Estimates for ideal, clean interfaces

{"compound": "P6222 TaGe2(10-10) on P-3m1 MgBr2(0001)", "method": "estimated r2SCAN+rVV10", "remark": "this method failed a lab check: work of separation", "ideal work of separation (W_sep) [J m⁻²]": 0.44}
{"compound": "tetragonal MoO2(100) grown on AuZn(100)", "method": "estimated r2SCAN+rVV10", "ideal work of separation (W_sep) [J m⁻²]": 1.46}
{"compound": "Im-3m V(111) on I41/amd BaCu2O2(100)", "method": "estimated r2SCAN+rVV10", "remark": "this method failed a lab check: work of separation", "ideal work of separation (W_sep) [J m⁻²]": 2.67}
{"compound": "GdVO4(110) grown on LiRhO2(0001)", "method": "estimated r2SCAN+rVV10", "ideal work of separation (W_sep) [J m⁻²]": 0.75}